Estimates for ideal, clean interfaces

[estimated r2SCAN+rVV10] cubic TiC(100)/bcc K(110) junction: work of separation W_sep = 0.79 J/m^2